Estimated by a model fitted to DFT

ZnSe in F-43m, Fe migration by the interstitial mechanism, zinc-blende, charge 0 by ML-r2SCAN -> migration barrier 0.53 eV
bixbyite yttria, migration of the P interstitial, +1 charge state by surrogate r2SCAN -> migration barrier 1.47 eV
fluorite-type cobalt disilicide, diffusion of the Ta_Si-V_Si complex by ML-r2SCAN -> migration barrier 2.11 eV
anatase titania, migration of the As interstitial, +3 charge state by ML-predicted r2SCAN -> migration barrier 1.44 eV
β-silicon nitride, diffusion of the C_N-V_N complex, neutral by surrogate r2SCAN -> migration barrier 5.1 eV
CdTe in F-43m, Pt migration by the interstitial mechanism, zinc-blende, charge +2 by ML-HSE06 -> migration barrier 0.88 eV
SiO2 in P3221, Se migration by the vacancy mechanism, α-quartz, on O's site, paired with a vacancy of O, charge +2 by ML-predicted HSE06 -> migration barrier 3.92 eV
4H-silicon carbide, diffusion of the As_Si-V_Si complex, -1 charge state by ML-estimated r2SCAN -> migration barrier 4.16 eV
CaF2 in Fm-3m, Ni migration by the interstitial mechanism, fluorite-type, charge +1 by ML-predicted r2SCAN -> migration barrier 1.64 eV
MoS2 in P63/mmc, Ni migration by the interstitial mechanism, bulk 2H, charge +1 by surrogate r2SCAN -> migration barrier 0.68 eV
WSe2 in P63/mmc, Br migration by the interstitial mechanism, bulk 2H, charge +3 by ML-r2SCAN -> migration barrier 1.25 eV
SnO in P4/nmm, K migration by the interstitial mechanism, tetragonal, charge +1 by ML-predicted r2SCAN -> migration barrier 0.63 eV
tetragonal zirconium dioxide, migration of the Ge interstitial, +2 charge state by ML-HSE06 -> migration barrier 1.75 eV
rhombohedral yttrium oxyfluoride, migration of the Ca interstitial, +2 charge state by ML-estimated r2SCAN -> migration barrier 1.92 eV
bixbyite scandia, diffusion of the As_O-V_O complex, +1 charge state by ML-r2SCAN -> migration barrier 2.24 eV
wurtzite gallium(III) nitride, diffusion of the Zr_Ga-V_Ga complex, -2 charge state by ML-estimated HSE06 -> migration barrier 2.46 eV
ordered ferroelectric Hf0.5Zr0.5O2, migration of the P interstitial, +3 charge state by ML-predicted HSE06 -> migration barrier 1.52 eV
wurtzite zinc(II) oxide, migration of the Cu interstitial, +2 charge state by surrogate HSE06 -> migration barrier 0.7 eV